Estimated by a model fitted to DFT

[estimated r2SCAN+rVV10] P4/nmm HfSiS(001) on P21/c TaON(100) (remark: this method failed a lab check: work of separation): ideal work of separation (W_sep) = 1.5 J m-2
[estimated r2SCAN+rVV10] CuPd(110) on Ta2O5(110) (B-type pentoxide structure) (remark: this method failed a lab check: a work of adhesion's change between two substrates): separation work = 1.2 J m-2
[estimated r2SCAN+rVV10] I4/mcm CuAl2(110) on Im-3m Mo(110): ideal work of separation (W_sep) = 3.9 J m-2
[estimated r2SCAN+rVV10] chromium dioxide (110) grown on strontium sulfide (100) (remark: this method failed a lab check: work of separation): ideal work of separation (W_sep) = 1 J m-2
[estimated r2SCAN+rVV10] HoHg(100) grown on NbRu(101): ideal work of separation (W_sep) = 3.3 J m-2
[estimated r2SCAN+rVV10] tantalum dioxide (100) grown on SrNb4O6(001): ideal work of separation (W_sep) = 1.3 J m-2
[estimated r2SCAN+rVV10] lanthanum gallate (100) grown on strontium orthovanadate (01-12): ideal work of separation (W_sep) = 1.5 J m-2
[estimated r2SCAN+rVV10] P63/mcm Zr5Al3C(10-11) on R-3m RbYS2(10-14) (remark: this method failed a lab check: work of separation): ideal work of separation (W_sep) = 1.2 J m-2
[estimated r2SCAN+rVV10] fcc cobalt(100) grown on Pt6Si5(001): ideal work of separation (W_sep) = 4.4 J m-2
[estimated r2SCAN+rVV10] Imm2 Cu2SnTe3(101) on R-3 BaSnF6(11-20) (remark: this method failed a lab check: work of separation): ideal work of separation (W_sep) = 0.3 J m-2
[estimated r2SCAN+rVV10] tin(100)/silicon carbide (10−10) (4H structure) interface (remark: this method failed its lab check): separation work = 2.2 J m-2
[estimated r2SCAN+rVV10] beryllium(0001) grown on YCuS2(001) (remark: this method failed a lab check: work of separation): ideal work of separation (W_sep) = 0.6 J m-2
[estimated r2SCAN+rVV10] CuAu(101)/sodium chloride (001) (rock salt structure) interface (remark: this method failed a lab check: a work of adhesion's change between two substrates): separation work = 0.4 J m-2
[estimated r2SCAN+rVV10] strontium(111)/Mo-ended trimolybdenum silicide (001) (A15 structure) interface (remark: this method has passed no lab check, and failed one on pairs that react): separation work = 1.9 J m-2
[estimated r2SCAN+rVV10] antimony(0001)/dititanium nitride (111) (anti-rutile structure) interface (remark: this method has passed no lab check, and failed one on pairs that react): separation work = 1.5 J m-2
[estimated r2SCAN+rVV10] copper(100) grown on dinickel germanide (001): ideal work of separation (W_sep) = 3.7 J m-2